A fitted model's guesses for materials that may not exist:

ML-DFT (r2SCAN) predicts that Ti3Au4Sn7 in Im-3 has a rms Fermi velocity of 3.23 ×10⁵ m/s.
ML-DFT (r2SCAN) gives Pd2NbAl in Fm-3m a rms Fermi velocity of 4.36 ×10⁵ m/s.
ML-DFT (r2SCAN) gives monoclinic Dy₆Ni₂Fe in P2₁ a rms Fermi velocity of 1.57 ×10⁵ m/s.
ML-DFT (r2SCAN) predicts that rhombohedral BaPtAl₂ in R3̄m has a rms Fermi velocity of 5.89 ×10⁵ m/s.
ML-DFT (r2SCAN) predicts that SiTi2Ga2 in P4/mbm has a rms Fermi velocity of 2.80 ×10⁵ m/s.
ML-DFT (r2SCAN) predicts that cubic Zn₄As₂W in Fd3̄m has a rms Fermi velocity of 4.62 ×10⁵ m/s.
ML-DFT (r2SCAN) gives hexagonal Zr₄AuInGe₂ in P6̄m2 a rms Fermi velocity of 3.11 ×10⁵ m/s.
ML-DFT (r2SCAN) gives tetragonal Ni₄AgZn₄Al in P4/m a rms Fermi velocity of 6.34 ×10⁵ m/s.
ML-DFT (r2SCAN) predicts that rhombohedral Hf₃ScC₄ in R3̄m has a rms Fermi velocity of 6.52 ×10⁵ m/s.
ML-DFT (r2SCAN) gives cubic LaSrAuGa in F4̄3m a rms Fermi velocity of 5.28 ×10⁵ m/s.
ML-DFT (r2SCAN) gives orthorhombic Ag₃NiIn₂ in Cmmm a rms Fermi velocity of 9.1 ×10⁵ m/s.
ML-DFT (r2SCAN) gives tetragonal Cu₉Cr₉S₁₆ in P4̄2m a rms Fermi velocity of 1.66 ×10⁵ m/s.